Surrogate-model predictions

ML-DFT-HSE06 run on diamond-cubic Ge in Fd-3m, Si on Ge's site next to Zn on Ge's site finished: association energy (Fermi level in the middle of the gap, energy released on pairing) = -0.05 eV
surrogate DFT-HSE06 run on 4H-carborundum in No. 186, defect pair of a Te atom occupying a Si lattice site and a Ge atom occupying a C lattice site finished: association energy (Ge_C^0 + Te_Si^2+ ⇌ (Ge_C-Te_Si)^2+, energy released on pairing) = 0.18 eV